Approximate values from a learned model for known or invented materials.

ML-HSE06 run on monoclinic B2 Bi1 Sr3 (Cm) finished: predicted band gap = 0.00 eV
ML-HSE06 run on trigonal Al1 At1 S2 (P3m1) finished: electronic permittivity = 6.53